Estimates for ideal, clean interfaces

| Crystal | Functional | Remark | Work of separation [J/m²] |
|---|---|---|---|
| P63/mcm Hf5Si3(10-10) on Cc Cu2SiSe3(010) | ML-predicted r²SCAN+rVV10 | this method failed a lab check: work of separation | 2.9 |
| I-42d MgGeAs2(100) on P-1 Nb2Se9(010) | ML-predicted r²SCAN+rVV10 | - | 0.6 |
| ZrSiSe (001) (P4/nmm) grown on Ge2Sb2Te5 (0001) (P-3m1) | ML-predicted r²SCAN+rVV10 | this method failed a lab check: work of separation | 0.3 |
| Fd-3m NdMg2(100) on Fm-3m TbAs(100) | ML-predicted r²SCAN+rVV10 | - | 1.9 |